Surrogate-model predictions

LaMg2(111) grown on Na2PtO2(011) by estimated r²SCAN+rVV10 (remark: this method failed a lab check: work of separation) -> work of separation 1.11 J/m²
Nb3Sn(100) grown on body-centered cubic W(110) by estimated r²SCAN+rVV10 -> work of separation 4.46 J/m²
Cr3Si(100) grown on IrGe4(10-11) by estimated r²SCAN+rVV10 -> work of separation 3.23 J/m²
F-43m InSb(110) on F-43m ScPdSb(110) by estimated r²SCAN+rVV10 -> work of separation 1.77 J/m²
Cs(100) grown on Hf(10-11) by estimated r²SCAN+rVV10 -> work of separation 0.81 J/m²
As2S3(010) grown on CsO(010) by estimated r²SCAN+rVV10 -> work of separation 0.42 J/m²
Cu3Au(110) grown on Mo3Si(100) by estimated r²SCAN+rVV10 -> work of separation 3.74 J/m²
MoB(001) grown on SrP(10-10) by estimated r²SCAN+rVV10 (remark: this method failed a lab check: work of separation) -> work of separation 2.16 J/m²
MgI2(0001) grown on Mg3Nb6O11(10-10) by estimated r²SCAN+rVV10 -> work of separation 0.38 J/m²
VIr3(100) grown on t-ZrO2(100) by estimated r²SCAN+rVV10 (remark: this method failed a lab check: work of separation) -> work of separation 2.4 J/m²
R-3m Sr2NI(0001) on I-42m Cu2ZnGeSe4(101) by estimated r²SCAN+rVV10 -> work of separation 0.42 J/m²
Co2MnGe(100) grown on CuAl2(101) by estimated r²SCAN+rVV10 -> work of separation 4.13 J/m²
TlI(010) grown on Ba4Sb2O(101) by estimated r²SCAN+rVV10 -> work of separation 0.55 J/m²
Nb3Si(100) grown on ZnGa2S4(100) by estimated r²SCAN+rVV10 (remark: this method failed a lab check: work of separation) -> work of separation 2.46 J/m²
SnSe2(0001) grown on hexagonal ZnS(0001)A by estimated r²SCAN+rVV10 -> work of separation 0.16 J/m²
Pd3S(111) grown on WP2(021) by estimated r²SCAN+rVV10 -> work of separation 2.98 J/m²
P63/mmc Ti3SiC2(0001) on Pm-3m TiTc(110) by estimated r²SCAN+rVV10 -> work of separation 4.87 J/m²
MoP2(111) grown on Gd2BiO2(001) by estimated r²SCAN+rVV10 -> work of separation 2.6 J/m²
Co2Al9(001) grown on YMg(100) by estimated r²SCAN+rVV10 -> work of separation 2.76 J/m²
Fm-3m K2S(110) on C2/c BiVO4(010) by estimated r²SCAN+rVV10 -> work of separation 0.74 J/m²
Pm-3m LuPd(100) on P-31m BaSb2O6(10-12) by estimated r²SCAN+rVV10 (remark: this method failed a lab check: work of separation) -> work of separation 3.79 J/m²
C2/m TiO(20-1) on Cmcm YGe3(001) by estimated r²SCAN+rVV10 -> work of separation 1.89 J/m²
Y(0001) on polar orthorhombic hafnia-structured ZrO2(100) by estimated r²SCAN+rVV10 (remark: this method failed a lab check: a work of adhesion's change between two substrates) -> work of separation 2.48 J/m²
Tl(10-10) grown on VB(111) by estimated r²SCAN+rVV10 -> work of separation 1.62 J/m²